{"formula": "Sc2Ni3Sb6Mo2O24", "sg": "C2/m", "case": "(131) face, from the bulk band edges", "xc": "ML-r2SCAN+U", "ionization potential [eV]": 6.02}
{"formula": "Pb4Ti3VO12", "sg": "I4mm", "case": "(100) face, from the bulk band edges", "xc": "ML-r²SCAN", "ionization potential [eV]": 4.70}
{"formula": "CuRhSe2", "sg": "P2_1/m", "case": "(10-1) face, from the bulk band edges", "xc": "ML-r2SCAN+rVV10", "ionization potential [eV]": 5.32}
{"formula": "ordered Ga0.2Al0.8As", "sg": "Imm2", "case": "(010) face, from the bulk band edges", "xc": "ML-r²SCAN", "ionization potential [eV]": 5.51}
{"formula": "GaVO4", "sg": "I4_1/a", "case": "(105) face, from the bulk band edges", "xc": "ML-HSE", "ionization potential [eV]": 9.11}
{"formula": "Ca3OBr6", "sg": "P-3", "case": "(0001) surface, from the bulk band edges", "xc": "ML-HSE", "ionization potential [eV]": 8.38}
{"formula": "KRbHo2O4", "sg": "P-1", "case": "(001) surface, from the bulk band edges", "xc": "ML-HSE", "remark": "4f levels left out", "ionization potential [eV]": 2.43}
{"formula": "Ag3GePSe7", "sg": "Pmn21", "case": "(110) surface, from the bulk band edges", "xc": "ML-HSE", "ionization potential [eV]": 5.79}
{"formula": "La3Mn3Cu5Rh2Se13", "sg": "P-1", "case": "(011) surface, from the bulk band edges", "xc": "ML-r²SCAN", "ionization potential [eV]": 5.00}
{"formula": "SrNi4O5", "sg": "Immm", "case": "(011) face, from the bulk band edges", "xc": "ML-r2SCAN+U", "ionization potential [eV]": 3.88}
{"formula": "Mg2As2O7", "sg": "C2/m", "case": "(010) face, from the bulk band edges", "xc": "ML-HSE", "ionization potential [eV]": 8.39}
{"formula": "LiLaNiWO6", "sg": "P2_1/m", "case": "(010) face, from the bulk band edges", "xc": "ML-HSE", "ionization potential [eV]": 7.34}
{"formula": "BaY2S4", "sg": "Pnma", "case": "(101) face, from the bulk band edges", "xc": "ML-r2SCAN+rVV10", "ionization potential [eV]": 6.02}
{"formula": "ZnGeSe2", "sg": "Pmc2_1", "case": "(110) face, from the bulk band edges", "xc": "ML-HSE", "ionization potential [eV]": 5.56}
{"formula": "KAlH4", "sg": "I4_1/a", "case": "(101) face, from the bulk band edges", "xc": "ML-HSE", "ionization potential [eV]": 6.77}
{"formula": "C15H11NS", "sg": "Cmc2_1", "case": "(131) face, from the bulk band edges", "xc": "ML-r²SCAN", "ionization potential [eV]": 5.33}